* YZrCo₆B₄ (space group No. 43): ML-r2SCAN bulk modulus B 227 GPa
* Sr₂ZnTeO₆ (space group No. 225): ML-r2SCAN (remark: without LO-TO splitting) highest phonon wavenumber at q = 0 (without LO–TO splitting) 768 cm^-1
* SrCdPbS4 (space group Ama2): ML-r2SCAN+rVV10 formation energy per atom -1.03 eV atom⁻¹
* CdMg₄Se₅ (space group No. 160), selenium-on-magnesium antisite defect, growth conditions giving the lowest defect formation energy: ML-r2SCAN with HSE06 band edges (remark: further charges may be stable) defect formation energy at mid-gap 1.68 eV